# Neural-network predictions for possibly hypothetical materials

When LiAc4CoO8 (space group Cmmm) is calculated with ML-r2SCAN+U, the hole eff. mass is 5.2 m_e. We ran ML-PBEsol on CaY3Ge3 (space group R3c) and found that its electron-phonon resistivity at 300 K is 199 μΩ·cm. When Fm-3m Au(100) on Fm-3m Cs2PtCl6(100), fit 2 is calculated with ML-r2SCAN+rVV10 with HSE06 band edges (remark: this method failed a lab check), the Schottky barrier Φn is 1.13 eV. We ran ML-HSE06 + SOC on Al0.1875Ga0.8125P/GaAs0.5625Sb0.4375 on GaAs(001) (remark: this method failed a lab check) and found that its valence band discontinuity ΔEv (positive if higher in Al0.1875Ga0.8125P) is -0.99 eV.